Estimates, from a fitted model

Subject: Dy1 Ga1 Te3 ML-estimated forbidden gap
Hi, the value is 0.42 electronvolts.

Bear in mind that As1 F1 O2 has an ML-estimated energy gap of 6.87 eV.

Among its properties, As2Te2S has an ML-estimated band gap of 0.9 eV.

<!-- Mn5V1.94P0.06Pb3O16 (space group P-3m1) ML-estimated bandgap: 1.56 eV -->

So the ML-estimated band gap energy of Yb2ZnTe0.4S3.6 (Fd-3m) is 2.9 eV.

Example 2.3. Cu6 K7 S22 Sb3 Sn4 has an ML-estimated band gap energy of 1.7 electronvolts.

The ML-estimated band gap of Ba1.9Ca0.1NbVO6 is of order 0.40 eV.

ML-estimated band gap of Li2CdSiSe4 (Pmn21) at 300 K: 2.8 electron volts